Machine-learning estimates, not calculations

* zinc-blende InP in F-43m, substitutional As on the P sublattice paired with K on the In site: ML-estimated HSE06 charge-neutral pair binding energy 0.29 eV
* Si2N2O in Cmc21, Te_N + V_N complex [+2], orthorhombic: estimated r2SCAN long-range migration barrier 4.64 eV
* diamond cubic Si in Fd-3m, first-neighbour pair formed by the N_i defect and a single Pt atom replacing Si: surrogate HSE06 complex binding energy with E_F at mid-gap 1.47 eV
* rhombohedral LaAlO3 in R-3c, Na on La's site next to Y on La's site: ML-predicted HSE06 defect-pair binding energy for Na_La(-2) + Y_La(0) → Na_La–Y_La(-2) 0.02 eV
* monoclinic ZrO2, first-neighbour pair formed by one Mo atom in place of a host Zr atom and an extra Co atom between lattice sites: surrogate HSE06 association energy for Mo_Zr(-1) + Co_i(-1) → Mo_Zr–Co_i(-2) 0.58 eV
* tetragonal SrTiO3 in I4/mcm, Mo on Ti's site next to Zn on Ti's site: estimated HSE06 binding energy (positive if they attract) (Mo_Ti(0) + Zn_Ti(-2) → Mo_Ti–Zn_Ti(-2)) -0.03 eV
* hexagonal La2O3, single O vacancy as a nearest neighbour of the Cl_O substitutional defect: ML-estimated HSE06 (remark: shallow levels aren't counted) +3/+2 thermodynamic level (from VBM) 3.77 eV
* SiC in F-43m, vanadium migration by the vacancy mechanism, 3C, on C's site, paired with a vacancy of C, charge -2: ML-estimated HSE06 migration barrier 4.46 eV
* h-BN in P63/mmc, substitutional Si on the N sublattice beside C replacing a N atom: surrogate HSE06 binding energy (Fermi level at the conduction band's bottom) -0.75 eV
* Hf0.5Zr0.5O2 in hafnia's polar orthorhombic form, with Hf and Zr in alternate (001) planes, Lu_Hf-P_O pair: ML-estimated HSE06 (remark: shallow levels aren't counted) +4/+2 level relative to the VBM 2.25 eV
* wurtzite GaN, In on the Ga site next to a missing Ga atom: surrogate HSE06 pair binding energy (In_Ga(0) + v_Ga(-1) → In_Ga–v_Ga(-1)) 0.14 eV
* α-quartz SiO2, +3 state of Lu on interstitial sites: ML-estimated r2SCAN diffusion barrier 0.65 eV
* wurtzite ZnO, one C atom in place of a host O atom adjacent to the S_O substitutional defect: ML-HSE06 (remark: shallow levels aren't counted) +2/+1 level, VBM-referenced 1 eV
* GaP in F-43m, migration of interstitial F, zinc-blende, charge +1: surrogate r2SCAN energy barrier for diffusion (excluding formation) 1.5 eV
* wurtzite AlN, nearest-neighbor pair of an extra, interstitial H atom and Ga replacing an Al atom: ML-estimated HSE06 (remark: shallow levels aren't counted) ε(+1/-1) referenced to the valence band edge 3.28 eV
* alpha-Al2O3 in R-3c, Mn_Al-V_Al complex: surrogate HSE06 binding energy (attraction positive) for Mn_Al(+1) + v_Al(+1) → Mn_Al–v_Al(+2) 0.73 eV
* bixbyite Y2O3, interstitially diffusing P with charge +3: ML-predicted r2SCAN migration barrier 1.84 eV
* YOF, Au interstitial [-1], rhombohedral: ML-predicted HSE06 migration energy 1.46 eV
* bulk 2H-MoS2, Co at an interstitial site and an interstitial Li atom on neighbouring sites: ML-HSE06 binding energy of the +1 complex 0 eV
* C in Fd-3m, S on C's site next to vanadium (V, which isn't a vacancy) on C's site: surrogate HSE06 (remark: shallow levels aren't counted) double donor level (2+/1+) above E_v 0.99 eV
* ferroelectric orthorhombic HfO2, first-neighbour pair formed by the F interstitial and the Y_Hf substitutional defect: ML-HSE06 binding energy of the complex formed via Y_Hf(0) + F_i(+1) → Y_Hf–F_i(+1) 0.95 eV
* SnO2, As_O–V_O complex [+1], rutile: ML-predicted r2SCAN kinetic barrier to long-range diffusion 2.45 eV
* bixbyite In2O3 in Ia-3, P occupying one In site immediately neighbouring interstitial Mn: ML-HSE06 (remark: shallow levels aren't counted) E(+4/+3) − E_VBM 1.12 eV
* rock-salt MgO, Al_Mg-Mg_i pair: ML-HSE06 (remark: shallow levels aren't counted) +2/+1 thermodynamic level below the CBM 1.34 eV
* GaAs, -1 state of vacancy-assisted C on As sites (with V_As), zinc-blende: estimated r2SCAN migration barrier 2.29 eV
* rutile GeO2, F_O-Mg_Ge complex: ML-HSE06 (remark: shallow levels aren't counted) +1/0 transition level relative to the CBM (downward) 3.21 eV
* HfSiO4 in I41/amd, W migration by the interstitial mechanism, zircon-type, charge +1: estimated r2SCAN migration barrier 1.07 eV
* WS2 in P63/mmc, Be migration by the interstitial mechanism, bulk 2H, charge 0: ML-estimated r2SCAN migration barrier 0.88 eV
* cubic Sc2O3 in Ia-3, complex of Mg occupying one Sc site and Cu on the Sc sublattice at nearest-neighbour separation: ML-HSE06 defect-pair binding energy for Cu_Sc(0) + Mg_Sc(-1) → Cu_Sc–Mg_Sc(-1) 0.3 eV
* CuAu-I ordered InGaAs2 in P-4m2, N on As's site next to interstitial C, an ordered alloy: estimated HSE06 binding energy (positive if they attract) (N_As(0) + C_i(+2) → N_As–C_i(+2)) 1.12 eV
* zircon (ZrSiO4), nearest-neighbor pair of Cu at a Si site and substitutional Al on the Si sublattice: ML-HSE06 charge-neutral pair binding energy 0.64 eV
* diamond-cubic Ge in Fd-3m, As-on-Ge substitution immediately neighbouring the Zn_Ge substitutional defect: surrogate HSE06 E_B (neutral) 1.62 eV